Properties predicted by machine learning for possibly hypothetical materials.

hexagonal La<sub>2</sub>PdSb<sub>2</sub> (P6<sub>3</sub>mc), (11-20) surface / ML-DFT (r2SCAN) / CH<sub>3</sub> adsorption energy (r2SCAN): 0.41 eV
orthorhombic CuRhGa<sub>2</sub> (Cmcm), (100) surface / ML-RPBE / E<sub>ads</sub>(H) from RPBE: 0.05 eV
orthorhombic La<sub>3</sub>SbS<sub>2</sub> (Immm), (010) surface / ML-RPBE / E<sub>ads</sub>(H) from RPBE: 0.23 eV
triclinic HoSbO<sub>4</sub> (P-1), (111) surface / ML-BEEF-vdW, on RPBE's structures / BEEF-vdW adsorption energy of CO: -0.70 eV
monoclinic Pd<sub>5</sub>AgAu<sub>3</sub>In (C2/m), (11-1) surface / ML-BEEF-vdW, on RPBE's structures / adsorption energy ΔE_H calculated with the BEEF-vdW functional: -0.22 eV
Sr3ScAg4Sn4B2Os (C2), (111) surface / ML-BEEF-vdW, on RPBE's structures / adsorption energy ΔE_S calculated with the BEEF-vdW functional: -2.04 eV
Sc4Bi2AsP (P2/m), (10-1) surface / ML-RPBE / OH adsorption energy (RPBE): -0.55 eV
tetragonal CaGa<sub>2</sub>Al<sub>2</sub> (P4/nmm), (001) surface / ML-RPBE / E<sub>ads</sub>(S) from RPBE: -1.81 eV